- RbCl(110)/SrF2(110) junction: ML-r²SCAN+rVV10 (remark: this method failed a lab check) work of separation 0.47 J m-2
- InAlSnSe4 [I-4], In on the Sn site: ML-r²SCAN+rVV10 with HSE06 band edges (remark: further charges may be stable) acceptor ionization energy (0/-1) 0.79 eV
- amorphous HfO2 with a Sb3Ir metal gate: ML-DFT (r2SCAN) (remark: a learned potential made the glass) unrelaxed work of separation 0.29 J m-2
- C11H10O3Br2S [Cm]: ML-r²SCAN+rVV10 hole effective mass 7.4 m_e